B2O3 in contact with InAs was studied in ML-r2SCAN with hybrid band edges (remark: a learned potential made the glass; this method failed a lab check), where its E_c(B2O3) - E_c(InAs) equals 5.11 eV.
Within ML-r2SCAN, rhombohedral H16Ru3Sr5 [R3m] is found to have a CBM effective mass of 1.45 m₀.
Within ML-r2SCAN+rVV10, the (13-41) surface of Li4CeY3Se8 [R-3m] is found to have a surface energy of 0.63 J/m².
The (100) surface of CaPdO3 [Pnma] (from the bulk band edges) was studied in ML-r2SCAN+U, where its IP equals 6.43 eV.
tetragonal AgGa3Mn5 [P4/nmm] was studied in ML-r2SCAN, where its incompressibility equals 85 GPa.
Within ML-r2SCAN, NiSb12Ir2Pt9 [P4mm] is found to have a Drude plasma frequency of 4.14 eV.
Within ML-r2SCAN, LiSrAlN2 [P21/c] is found to have an electronic part of the relative permittivity at the r²SCAN level of 4.95.
Within ML-r2SCAN+rVV10, rhombohedral BaNiSrZn [R3m] is found to have a predicted E_g of 0.00 eV.
Within ML-HSE06, melt-quenched amorphous S-Ge-Ga (15 at.% Ge and 12 at.% Ga, balance S) (remark: a learned potential made the glass) is found to have a predicted E_gap (excl. tail states) of 2.67 eV.
Within ML-r2SCAN, monoclinic BaCeO8P2(130) surface [Cm] is found to have an IP of 7.05 eV.
Within ML-DD-RSH-CAM, interstitial hydrogen in rhombohedral BiSbTe3 [R3m] (remark: further charges may be stable) is found to have a donor level (+/0) above E_v of 0.52 eV.
the NbNi2Te2 bilayer was studied in ML-r2SCAN+rVV10 (remark: this method failed a lab check), where its work of separation equals 0.376 J/m².
tetragonal Al2MgPt5 [I4/mmm] was studied in ML-r2SCAN, where its Drude plasma frequency equals 4.50 eV.
melt-quenched amorphous GaLaON (28.2 at.% Ga, 13.2 at.% La, 51.6 at.% O and 7 at.% N) was studied in ML-HSE06 (remark: a learned potential made the glass), where its predicted electronic gap counting tail states equals 3.92 eV.
Within an ML model of a learned potential, melt-quenched amorphous silicon lanthanum aluminum oxide (Si0.51La0.39Al0.1O1.755) is found to have a mass per unit volume of 4.09 g/cc.
Within ML-r2SCAN, Hf5CoRh4 [I4/mmm] is found to have an incompressibility of 182 GPa.
Within an ML model of a dielectric-dependent hybrid + spin-orbit coupling, β-Al1.5In0.5O3/β-AlIn0.25Ga0.75O3 on β-Al1.25In0.25Ga0.5O3(−201) (remark: this method failed a lab check) is found to have an E_v(β-Al1.5In0.5O3) - E_v(β-AlIn0.25Ga0.75O3) of 0.02 eV.
Within ML-r2SCAN, a solid solution of germanium in copper at a temperature of 550 K is found to have a GB segregation free energy of -0.39 eV.
Within ML-r2SCAN+rVV10, amorphous In52Sb35Si13 oxide (remark: a learned potential made the glass) is found to have a density (d) of 6.01 g/cc.
The (100) surface of Pd7Au [Fm-3m] was studied in ML-r2SCAN, where its surface energy equals 1.72 J/m².
SrNiO2 [P4/m] was studied in ML-HSE06 (remark: without LO-TO splitting), where its ω_max(Γ) equals 634 1/cm.
monoclinic Cu3O2Tl [C2/m] (for T = 300 K) was studied in ML-r2SCAN+U, where its lattice thermal conductivity κ_l in the absence of isotopic disorder equals 0.79 W m-1 K-1.
triclinic C11H8O4(2-21) surface [P-1] was studied in an ML model of the study of adsorption in HSE06+D4 (starting from r2SCAN's structures), where its adsorption energy of oxygen from HSE06 with the D4 dispersion correction equals 2.35 eV.
the 1L-SnSe/W(100) interface was studied in ML-r2SCAN+rVV10, where its unrelaxed work of separation W_sep equals 4.53 J/m².